ML-r2SCAN meta-GGA gives Rh3Pd8ZnAl8Li (P-3m1, #164) an incompressibility of 170 GPa. ML-r2SCAN meta-GGA gives Y2Ga5Au5 (C2/m) an incompressibility of 103 GPa. ML-r2SCAN meta-GGA predicts that Ca3NaSiTe3 (P3_221, #154) has an incompressibility of 32 GPa. ML-r2SCAN+U gives Sr2Cr3H6PdRh9O24 (P21/c) an incompressibility of 173 GPa.